Output of a DFT surrogate for possibly hypothetical materials (not first-principles results).

ML-r2SCAN, quasi-harmonic to first order gives BaSrB2O5 (No. 14) a mean linear thermal expansion coefficient at 300 K from r2SCAN of 11.8 ppm/°C.
ML-r2SCAN with HSE06 band edges gives sulfur on the gallium site (SGa) in In3GaS4 (No. 6) (remark: further charges may be stable) a (+/0) thermodynamic transition level above the valence band edge of 0.59 eV.
ML-HSE gives amorphous Al21.6La10Y8.4O60 (remark: a learned potential made the glass) a predicted band gap including tail states of 5.22 eV.
ML-r2SCAN+D3 predicts that amorphous AsSbSe (atomic ratio As:Sb:Se = 30:17:53) (remark: a learned potential made the glass) has a form. energy of -0.06 eV per atom.
ML-r2SCAN+rVV10 predicts that Os (0001) deposited on CoO-terminated PtCoO2 (01−11) (remark: this method failed a lab check) has a work of separation of 2.95 J m⁻².
ML-HSE predicts that RbNbOCl4 (C2) has a predicted VBM–CBM gap of 3.73 eV.
ML-r2SCAN+rVV10 with HSE06 band edges predicts that a TiC (100) contact to PtSe2 monolayer (remark: this method failed a lab check) has an n-type barrier height of 0.65 eV.
ML-r²SCAN gives Hf3Ti3Ge2C4 (Fmm2) an orientation-averaged linear expansion coefficient α(300 K) of 7.1 ppm/°C.